According to ML-HSE06 with spin–orbit coupling, the In₀.₆₂₅Al₀.₀₆₂₅Ga₀.₃₁₂₅P–InGaP (81.25% In) heterointerface, (001) orientation, at the in-plane lattice constant of Al₀.₅Ga₀.₅As (remark: this method failed a lab check) has a valence band step from In₀.₈₁₂₅Ga₀.₁₈₇₅P to In₀.₆₂₅Al₀.₀₆₂₅Ga₀.₃₁₂₅P of -0.10 eV.
According to ML-r2SCAN, Ag₂YLu₄Na₃O₁₀ (space group P3̄m1) (remark: without LO-TO splitting) has an ω_max(Γ) of 632 cm^-1.
According to ML-PBEsol, the (111) surface plane of YC₈ (space group Fmmm) has a workfunction of 3.49 eV.
At the ML-r²SCAN+rVV10 with HSE06 band edges level, the point defect Va_Zn in Zn₁₆CdMg₇S₂₄ (space group Pm) (under the most favorable growth conditions for the defect) (remark: further charges may be stable) shows a defect formation energy with EF halfway between the VBM and CBM of 1.41 eV.
According to ML-r²SCAN+D3, As₀.₃₇Te₀.₁Se₀.₅₃ glass (remark: a learned potential made the glass) has an estimated Eg excluding tail states of 1.52 eV.
At the ML-r2SCAN level, YKHP₃O₁₀ (space group P1̄) shows a mh of 13.6 m_e.
According to ML-r²SCAN+U, FePaTcO6 (space group P-31c) (remark: without LO-TO splitting) has an ω_max(Γ) of 724 cm^-1.
According to ML-r²SCAN with hybrid band edges, a-Sc₀.₈Ta₀.₂O₁.₇ on GaSb (remark: a learned potential made the glass; this method failed a lab check) has a conduction band offset (barrier for electrons) of 2.06 eV.
According to ML-r2SCAN, Ca2AuSi3 (space group Fmmm) has a shear modulus μ of 54 GPa.
At the ML-r2SCAN level, Rh₂₇Ni₃Co₁₄Mn₈ (space group Pmc2₁) shows a Drude plasma energy ħΩ_p of 3.43 eV.
At the ML-r²SCAN+rVV10 level, Cs2K2Tb4Te3S3 (space group P3m1) (remark: 4f levels left out) shows an estimated energy gap of 0.00 eV.
According to ML-r²SCAN+rVV10, quasi-harmonic to first order, GeS (space group R3m) has a r²SCAN orientation-averaged coefficient of linear thermal expansion at 300 K of 12.6 ×10⁻⁶ K⁻¹.